{"formula": "amorphous Sb63Mg37 oxynitride with 6% N", "xc": "ML-r²SCAN", "remark": "a learned potential made the glass", "formation energy [eV atom⁻¹]": -2.04}
{"formula": "Co3Mo on amorphous HfO2", "xc": "ML-r²SCAN", "remark": "a learned potential made the glass", "unrelaxed Wad [J m-2]": 2.27}
{"formula": "a-ZnO-SiO2-Ga2O3 (36.6 mol% SiO2 and 7.5 mol% Ga2O3, balance ZnO)", "xc": "ML-r²SCAN+rVV10", "remark": "a learned potential made the glass", "Young's modulus [GPa]": 81}
{"formula": "RbTaNb2O8", "sg": "C2/c", "xc": "ML-r²SCAN", "remark": "without LO-TO splitting", "highest phonon wavenumber at q = 0 (without LO–TO splitting) [cm^-1]": 929}
{"formula": "RbSrGa13O18", "sg": "P-42m", "xc": "ML-r²SCAN", "enthalpy of formation [eV atom⁻¹]": -1.97}
{"formula": "La4NiP8Pd6Ru2", "sg": "P4/nmm, No. 129", "xc": "ML-r²SCAN", "G [GPa]": 59}
{"formula": "Fm-3m HfC(100) on P2/c NiWO4(120)", "xc": "ML-r²SCAN+rVV10 with HSE06 band edges", "remark": "this method failed a lab check", "Ec − EF at the interface [eV]": 0.95}
{"formula": "Ba4Bi4O3S8F", "sg": "I-42m, No. 121", "xc": "ML-r²SCAN+rVV10", "estimated energy gap [eV]": 0.00}
{"formula": "GaN (110) [F-43m]/BaNiO3 (11-20) [P63/mmc], coincidence cell 2", "xc": "ML-r²SCAN+rVV10 with HSE06 band edges", "valence-band edge of the film above that of the substrate [eV]": 1.67}
{"formula": "VIn16Si15", "sg": "Pmmm, No. 47", "xc": "ML-r²SCAN", "enthalpy of formation [eV atom⁻¹]": 0.12}
{"formula": "Sc2Zr8O19", "sg": "P-4m2", "case": "(211) surface", "xc": "ML-r²SCAN+rVV10", "IP [eV]": 6.64}
{"formula": "PbHf0.75Sn0.25O3/BaTiO3 on PrScO3(001)", "xc": "an ML model of a dielectric-dependent hybrid+SOC", "remark": "this method failed a lab check", "conduction-band edge of the second layer above that of the first layer [eV]": -0.61}
{"formula": "amorphous Si48Fe30Nb22 oxynitride with 59% N", "xc": "ML-r²SCAN+rVV10", "remark": "a learned potential made the glass", "dens. [g/cm^3]": 4.14}
{"formula": "Zn4V2O9", "sg": "P21, No. 4", "case": "(10-1) surface plane", "xc": "ML-r²SCAN", "IP [eV]": 6.90}
{"formula": "Zr4SiCN4", "sg": "P63mc, No. 186", "xc": "ML-r²SCAN", "remark": "without LO-TO splitting", "highest phonon wavenumber at q = 0 (without LO–TO splitting) [cm^-1]": 730}
{"formula": "Y2O3 (yttrium sesquioxide)", "sg": "C2/m, No. 12", "case": "H interstitial defect (H_i), growth conditions most conducive to defect formation", "xc": "ML-r²SCAN with HSE06 band edges", "remark": "further charges may be stable", "formation energy (EF = Eg/2) [eV]": 1.13}